# Predictions of a model fitted to DFT for real and hypothetical materials

| Compound | Space group | Case | Method | Median mean free path Λ of thermal energy carriers [nm] |
|---|---|---|---|---|
| Ba4ZrN4 | P-1 | for T = 300 K | ML-r2SCAN meta-GGA | 5 |
| Sc2SiSe5 | P1 | for T = 300 K | ML-r2SCAN meta-GGA | 40 |
| Cu2CdHfS4 | Cc | for T = 300 K | ML-r2SCAN meta-GGA | 60 |
| Cd2MgP2 | Cmc2_1 | for T = 300 K | ML-r2SCAN+rVV10 | 34 |
| SrRu2O6 | P-31m | for T = 300 K | ML-r2SCAN meta-GGA | 22 |
| Ba6CaSe3O4 | Immm | for T = 300 K | ML-r2SCAN+rVV10 | 6 |
| Na2CdSiS4 | P2_1/c | for T = 300 K | ML-r2SCAN meta-GGA | 14 |
| orthorhombic perovskite NdGaO3 | - | for T = 300 K | ML-r2SCAN meta-GGA | 50 |
| RbSmCdTe3 | Cmcm | for T = 300 K | ML-r2SCAN+rVV10 | 13 |
| Ba7Hf(BO3)6 | R-3 | for T = 300 K | ML-r2SCAN meta-GGA | 17 |
| Dy2MgTiO6 | P2_1/c | for T = 300 K | ML-r2SCAN meta-GGA | 70 |
| AgBi5S8 | C2/m | at 300 K | ML-r2SCAN+rVV10 | 6 |